# Surrogate-model predictions for known or invented materials (not calculations)

Calculations on Sc8Ga2Si (#12) with ML-r²SCAN yield a resistivity times mean free path along best axis of 29.7 ×10⁻¹⁶ Ω m².
With ML-r²SCAN, we obtain for Sc8Al6FeSi (Pnma) a resistivity times mean free path along best axis of 26.6 ×10⁻¹⁶ Ω m².
With ML-r²SCAN, we obtain for TaPd2Pt (#123) a resistivity times mean free path along best axis of 10.0 ×10⁻¹⁶ Ω m².
With ML-r²SCAN, we obtain for Zr5Ta3TiC20O15 (#156) a resistivity times mean free path along best axis of 45.2 ×10⁻¹⁶ Ω m².
With ML-r²SCAN, we obtain for La2Y2TiMn10ZnCu4 (#127) a resistivity times mean free path along best axis of 19.9 ×10⁻¹⁶ Ω m².
Calculations on La3Rh2Ge4 (#12) with ML-r²SCAN yield a resistivity times mean free path along best axis of 19.0 ×10⁻¹⁶ Ω m².
Calculations on NdLuFe15Sn2 (#166) with ML-r²SCAN yield a resistivity times mean free path along best axis of 17.8 ×10⁻¹⁶ Ω m².
Calculations on ScZrPtZn (#99) with ML-r²SCAN yield a resistivity times mean free path along best axis of 13.0 ×10⁻¹⁶ Ω m².
Calculations on Ca4La12Sc2Pd3O (#107) with ML-r²SCAN yield a resistivity times mean free path along best axis of 26.0 ×10⁻¹⁶ Ω m².
Calculations on AgNiPd2B (#123) with ML-r²SCAN yield a resistivity times mean free path along best axis of 40.5 ×10⁻¹⁶ Ω m².
Calculations on ordered Mg3.75Hg0.25In (#166) with ML-r²SCAN yield a resistivity times mean free path along best axis of 12.5 ×10⁻¹⁶ Ω m².
With ML-r²SCAN, we obtain for LaCuGa6 (#123) a resistivity times mean free path along best axis of 18.1 ×10⁻¹⁶ Ω m².